{"compound": "film of PtTe2 on InAs(001)", "method": "ML-r²SCAN with HSE06 band edges", "remark": "this method failed a lab check", "Schottky barrier to the conduction band [eV]": -0.26}
{"compound": "silicon titanium oxynitride glass (Si0.82Ti0.18O1.687N0.209)", "method": "ML-HSE", "remark": "a learned potential made the glass", "estimated energy gap including band tails [eV]": 3.64}
{"compound": "Sb0.63Te0.15Se0.13Si0.09 glass", "method": "ML-r²SCAN+rVV10", "remark": "a learned potential made the glass", "Young's modulus E [GPa]": 26.8}
{"compound": "Sr4Ca2Nb6O21", "space_group": "Pmc21", "system": "Sr and Nb on each other's sites, charge: 0", "method": "ML-r²SCAN", "formation energy of a pair of neighbouring anti-site defects [eV]": 3.16}
{"compound": "Ta0.38Te0.3Se0.28Sb0.04 glass", "method": "ML-r²SCAN+rVV10", "remark": "a learned potential made the glass", "ΔEf [eV per atom]": -0.43}
{"compound": "Ca12In4Se9S9", "space_group": "R3", "method": "ML-r²SCAN", "optical dielectric constant calculated with r2SCAN": 5.36}
{"compound": "Mg0.57Al0.24B0.19Ox glass", "method": "ML-r²SCAN+rVV10", "remark": "a learned potential made the glass", "density [g cm⁻³]": 2.86}
{"compound": "Y3AgO", "space_group": "Cmcm", "method": "ML-HSE", "estimated band gap [eV]": 0.00}
{"compound": "Sr2InIrO6", "space_group": "P21/c", "method": "ML-r²SCAN", "remark": "without LO-TO splitting", "highest optical phonon frequency at Γ [cm⁻¹]": 742}
{"compound": "InNb2O6", "space_group": "I-43m", "method": "ML-r²SCAN", "K0 [GPa]": 156}
{"compound": "interface of β-Al1.5In0.25Ga0.25O3 with β-Al1.25Ga0.75O3 on a (001) β-Al0.25Ga1.75O3 substrate", "method": "an ML model of a dielectric-dependent hybrid + SOC", "remark": "this method failed a lab check", "VBO (β-Al1.5In0.25Ga0.25O3 relative to β-Al1.25Ga0.75O3) [eV]": -0.07}
{"compound": "Na2Se2O6·2H2O", "space_group": "Pnma", "method": "ML-r²SCAN", "formation energy from the elements [eV per atom]": -1.15}
{"compound": "TlDyP2Se6", "space_group": "P2_1", "system": "calculated at 300 K", "method": "ML-r²SCAN", "lattice thermal conductivity without isotope scattering [W/(m K)]": 0.59}
{"compound": "Si0.56Al0.3Mg0.14Ox glass", "method": "ML-r²SCAN+rVV10", "remark": "a learned potential made the glass", "Young's modulus E [GPa]": 87}
{"compound": "Zr(0001) in contact with PtSi(111)", "method": "ML-r²SCAN+rVV10", "remark": "this method failed a lab check", "ideal work of separation (W_sep) [J/m2]": 4.06}
{"compound": "Pd3Ga on amorphous HfSiO4", "method": "ML-r²SCAN", "remark": "a learned potential made the glass; this method failed a lab check", "effective work function [eV]": 4.77}